Estimates, from a fitted model

# ML-estimated Debye temperature [K]; ML-estimated bulk modulus [GPa]; ML-estimated enthalpy of formation from the elements [eV/atom]; ML-estimated atomic volume Ω [Å^3]
GaSeS 235 28.7 -0.68 23.7
V3Re7 343 326 -0.13 14.41
Zr0.6Ni2O2.4 491 183 -1.84 10.31
HfAu2Zn 167 153 -0.53 16.99
Co5Se3 300 93 -0.24 14.73
Ca4V4As2P3O12 440 90 -2.58 13.20
ITaTiCu 194 71 -0.31 19.71
TiCoAs 482 170 -0.81 13.64
I-43d Ca3In4Pd3 231 66 -0.69 22.8
CoAsC3O3 251 18.6 -0.55 17.96
YbAgPb4 129 45.5 -0.24 27.6
MnZn0.8Ga2.2 362 85 -0.17 15.78
BaCo2Sb2 247 56 -0.47 22.9
LaPtTe 207 84 -1.32 26.3
BaRh2Al9 415 85 -0.55 18.66
Pd0.17Rh0.83 443 252 0.01 13.93
K3GdB2O6 355 60 -2.75 14.82
LuRu4Sb12 263 103 -0.33 23.1
ScPd1.95Ag0.05Sn 275 124 -0.91 17.27
K3Rh7P4 244 56 -0.64 19.74
C7Ce3 320 85 -0.23 15.73
EuGa9Ni 272 72 -0.33 18.29
CdPtS 204 112 -0.50 18.38
MgH8Br2O4 299 22.9 -1.25 11.96